To the reader: each result here is what a machine-learned model estimates the named functional would give, not a calculation or measurement. Some random noise has been added.

The surrogate r2SCAN functional places the segregation energy (negative when the best interface site is more stable than a site inside the semiconductor) for interstitial Zr at the interface of Si (111) with an overlayer of Ta2AlC (remark: an idealized interface) at about -2.4 eV.
Question: For the P_Ge substitutional defect at an interface site in the Sr5Ge3/Ge (110) stack (remark: an idealized interface), what is the segregation energy per dopant atom in surrogate r2SCAN? Answer: -1.90 eV.
Using surrogate r2SCAN, we find that the energy of segregation (dopant at the optimal interface site minus dopant in the semiconductor) for a substitutional Ga atom at the Eu/Ge (001) interface (remark: an idealized interface) is -0.2 eV.
Surrogate r2SCAN | Se on a host lattice site at the Si (001) face beneath a layer of Ti (remark: an idealized interface) | segregation energy (minimum dopant energy over interface sites minus its energy within the semiconductor) | about -2.7 eV
With surrogate r2SCAN, the segregation energy (best interface site versus semiconductor bulk, negative values favour pile-up) for a substitutional Mg atom at the Si (001) face beneath a layer of ZrGe2 (remark: an idealized interface) is -2.41 eV.
In the surrogate r2SCAN description of one C atom in place of a host Si atom at an interface site in the Tm (hcp)/SiGe (001) stack (remark: an idealized interface), the bulk-to-interface transfer energy (dopant energy at the best interface site minus that in the semiconductor) is about -0.7 eV.
As for a-Y2O3 on SiGe (001) with a substitutional Ga atom at the interface (remark: an idealized interface; a learned potential made the glass), the interface segregation energy with surrogate r2SCAN comes out at -0.2 eV.
The surrogate r2SCAN result for the interface segregation energy (lowest-energy interface site minus semiconductor bulk site) of the GdSi2/Si (110) heterointerface hosting the Ta interstitial (remark: an idealized interface) is about -2.7 eV.
